Machine-learning estimates, not calculations

| Formula | Method | Remark | Result |
|---|---|---|---|
| orthorhombic Pd7Se4(010) deposited on tetragonal silver gallium selenide (101) | ML-predicted r2SCAN+rVV10 | this method failed a lab check: work of separation | work per unit area to separate the interface into two free surfaces 1.19 J m-2 |
| yttrium phosphate (100)/titanium aluminide (101) interface | ML-predicted r2SCAN+rVV10 | this method failed a lab check: a work of adhesion's change between two substrates | reversible work per unit area to separate the interface into two free surfaces 0.98 J m-2 |
| titanium disilicide (001) [Cmcm] deposited on rhombohedral RbHoO2(10-11) | ML-predicted r2SCAN+rVV10 | this method failed a lab check: work of separation | work per unit area to separate the interface into two free surfaces 0.72 J m-2 |
| hexagonal Ta5N6(0001) deposited on hexagonal tantalum diboride (0001) | ML-predicted r2SCAN+rVV10 | - | work per unit area to separate the interface into two free surfaces 3.55 J m-2 |
| Al-ended Ta2AlC(0001)/lanthanum(001) interface | ML-predicted r2SCAN+rVV10 | this method has passed no lab check, and failed one on pairs that react | reversible work per unit area to separate the interface into two free surfaces 2.32 J m-2 |
| tetragonal strontium peroxide (001) deposited on monoclinic Ag2ZnSiO4(010) | ML-predicted r2SCAN+rVV10 | - | work per unit area to separate the interface into two free surfaces 0.74 J m-2 |
| rhombohedral Bi4Se3(0001) deposited on rhombohedral thallium bismuth sulfide (0001) | ML-predicted r2SCAN+rVV10 | this method failed a lab check: work of separation | work per unit area to separate the interface into two free surfaces 0.29 J m-2 |
| MgCu2-type NdPt2(110) deposited on monoclinic Pd5B2(100) | ML-predicted r2SCAN+rVV10 | - | work per unit area to separate the interface into two free surfaces 3.01 J m-2 |
| orthorhombic ruthenium diarsenide (010) deposited on loellingite iron diarsenide (010) | ML-predicted r2SCAN+rVV10 | - | work per unit area to separate the interface into two free surfaces 3.39 J m-2 |
| cubic LiZn(110) deposited on rhombohedral zinc metatitanate (10-14) | ML-predicted r2SCAN+rVV10 | this method failed a lab check: work of separation | work per unit area to separate the interface into two free surfaces 1.31 J m-2 |
| Pt3Sn(111) on YB2(10−11) (aluminium diboride structure) | ML-predicted r2SCAN+rVV10 | this method has passed no lab check, and failed one on pairs that react | reversible work per unit area to separate the interface into two free surfaces 3.24 J m-2 |
| Fm-3m PbS(111) on R-3m RbLaS2(0001) | ML-predicted r2SCAN+rVV10 | - | work per unit area to separate the interface into two free surfaces 0.91 J m-2 |
| MgCu2-type ScNi2(111) deposited on orthorhombic copper germanium telluride (010) | ML-predicted r2SCAN+rVV10 | - | work per unit area to separate the interface into two free surfaces 2.37 J m-2 |
| Fm-3m ErAs(100) on C2/m Sb2AsS2(20-1) | ML-predicted r2SCAN+rVV10 | this method failed a lab check: work of separation | work per unit area to separate the interface into two free surfaces 0.64 J m-2 |
| cubic vanadium nitride (100) deposited on 413 MAX phase AlTi4N3(0001) | ML-predicted r2SCAN+rVV10 | - | work per unit area to separate the interface into two free surfaces 4.19 J m-2 |
| fcc copper(110) deposited on cubic vanadium nitride (100) | ML-predicted r2SCAN+rVV10 | - | work per unit area to separate the interface into two free surfaces 2.03 J m-2 |
| full-Heusler Co2MnSn(111) deposited on orthorhombic copper germanium telluride (101) | ML-predicted r2SCAN+rVV10 | - | work per unit area to separate the interface into two free surfaces 2.63 J m-2 |
| niobium pentoxide (110)/CuAu(101) interface | ML-predicted r2SCAN+rVV10 | this method failed a lab check: a work of adhesion's change between two substrates | reversible work per unit area to separate the interface into two free surfaces 0.78 J m-2 |
| cubic AuZn(111) deposited on cubic copper(I) bromide (110) | ML-predicted r2SCAN+rVV10 | this method failed a lab check: work of separation | work per unit area to separate the interface into two free surfaces 0.84 J m-2 |
| Pd(111) on TaB(111) (CrB structure) | ML-predicted r2SCAN+rVV10 | this method has passed no lab check, and failed one on pairs that react | reversible work per unit area to separate the interface into two free surfaces 4.55 J m-2 |
| orthorhombic lead chloride (001) deposited on cubic potassium chloride (100) | ML-predicted r2SCAN+rVV10 | - | work per unit area to separate the interface into two free surfaces 0.27 J m-2 |
| tetragonal SrGa4(103) deposited on titanium disilicide (001) [Cmcm] | ML-predicted r2SCAN+rVV10 | - | work per unit area to separate the interface into two free surfaces 1.56 J m-2 |
| 1T-PtTe2(0001) deposited on B1 sodium hydride (100) | ML-predicted r2SCAN+rVV10 | this method failed a lab check: work of separation | work per unit area to separate the interface into two free surfaces 0.29 J m-2 |
| hexagonal SrAgP(10-10) deposited on rosiaite-type lead metaantimonate (11-20) | ML-predicted r2SCAN+rVV10 | - | work per unit area to separate the interface into two free surfaces 0.96 J m-2 |